Estimates for ideal, clean interfaces

P42/mnm TaO2(100) on Fm-3m ZrO2(110) by ML-estimated r2SCAN+rVV10 (remark: this method failed a lab check: work of separation) => ideal work of separation 1.8 J m-2
cubic RbBr (100)/InSe (0001) [P63/mmc] interface by ML-estimated r2SCAN+rVV10 => ideal work of separation 0.2 J m-2
rhombohedral PdCoO2 (01-12)/fluorite CaF2 (111) interface by ML-estimated r2SCAN+rVV10 (remark: this method failed a lab check: work of separation) => ideal work of separation 0.7 J m-2
P6/mmm LaZn5(0001) on P6/mmm YCu5(11-21) by ML-estimated r2SCAN+rVV10 => ideal work of separation 2.9 J m-2
Mo (110) on a SrMoO4 (112) substrate by ML-estimated r2SCAN+rVV10 (remark: this method failed a lab check: a work of adhesion's change between two substrates) => ideal work of separation 1.3 J m-2
Pm-3m TbHg(110) on Fm-3m Co(110) by ML-estimated r2SCAN+rVV10 => ideal work of separation 3.1 J m-2
orthorhombic BiTi8O7 (010)/CrB-type NiB (110) interface by ML-estimated r2SCAN+rVV10 => ideal work of separation 2.6 J m-2
Pm-3m NbIr3(100) on Fm-3m NiSi2(110) by ML-estimated r2SCAN+rVV10 => ideal work of separation 4.6 J m-2
Zr(0001) on HfO2(001) (tetragonal zirconia structure) by ML-estimated r2SCAN+rVV10 (remark: this method failed a lab check: a work of adhesion's change between two substrates) => ideal work of separation 2.4 J m-2
trigonal BaZnO2 (10-10)/tetragonal Bi2O2Se (101) interface by ML-estimated r2SCAN+rVV10 => ideal work of separation 1.1 J m-2
cubic K2Pt (111)/cubic BP (111)B interface by ML-estimated r2SCAN+rVV10 => ideal work of separation 1.5 J m-2
Im-3m W(100) on P6/mmm ZrB2(10-11) by ML-estimated r2SCAN+rVV10 => ideal work of separation 4.8 J m-2